CO (space group #58) was studied in ML-r²SCAN, where its electronic permittivity equals 2.94.
Within ML-HSE06, ordered KYZn0.25Cd0.75S3 (space group #2) is found to have an electronic permittivity of 4.52.
CdGa2O4 (space group R3m) was studied in ML-HSE06, where its electronic permittivity equals 3.93.
Within ML-HSE06, Ti2SrO5 (space group #5) is found to have an electronic permittivity of 4.49.
Within ML-HSE06, TiMgSb2O8 (space group #35) is found to have an electronic permittivity of 4.14.
Within ML-HSE06, ScCl3·6H2O (space group P21/c) is found to have an electronic permittivity of 2.42.
Within ML-r2SCANh, Ba4Bi2S (space group P-62m) is found to have an electronic permittivity of 7.99.
Within ML-r²SCAN, WLaN3 (space group #15) is found to have an electronic permittivity by r2SCAN of 6.41.
Sn3Mg2O8 (space group #186) was studied in ML-r2SCANh, where its electronic permittivity equals 3.39.
Within ML-r2SCAN and r2SCAN+rVV10, Sr8Mg2Te5Se5 (space group P31m) is found to have an electronic permittivity of 5.11.
PtS2 (space group P-6m2) was studied in ML-r²SCAN, where its electronic permittivity by r2SCAN equals 11.6.
NH4CsPO3F·H2O (space group Pc) was studied in ML-HSE06, where its electronic permittivity equals 2.26.